Learned estimates of DFT results (not calculations).

Within ML-RPBE, the (11-21) surface plane of hexagonal Sc<sub>3</sub>Hf<sub>3</sub>BeGe<sub>2</sub> (space group P-62m) is found to have a RPBE ΔE<sub>ads</sub>(*H) of -1.19 eV.